Estimates for ideal, clean interfaces

Calculations on Zr (10-11) (P63/mmc) covered by PtSn2 (110) (Fm-3m) with estimated r²SCAN+rVV10 yield a W_sep of 2.79 J/m².